# Surrogate-model predictions for real and hypothetical materials (not first-principles results)

Calculations on SrMgNi2P2 (P-3m1) with ML-r²SCAN yield a K/G of 1.8.

With ML-r²SCAN, we obtain for tetragonal Mn3Ge5 (P-4n2, #118) a K/G of 1.14.

Calculations on Ba2ThS6 (P42/nmc) with ML-r2SCAN+rVV10 yield a K/G of 2.6.

With ML-r²SCAN, we obtain for O4Ir3Pt (R-3m) a K/G of 3.2.

With ML-r²SCAN, we obtain for trigonal Sc3PdCu8 (P3m1, #156) a K/G of 2.7.

With ML-r²SCAN, we obtain for cubic YFeZn2 (Fm-3m, #225) a K/G of 2.3.

Calculations on orthorhombic La2Ag2Sn3 (Cmcm, #63) with ML-r²SCAN yield a K/G of 1.8.

With ML-r²SCAN, we obtain for cubic Ba8Pt4Sc3O18 (Pm-3m, #221) a K/G of 2.2.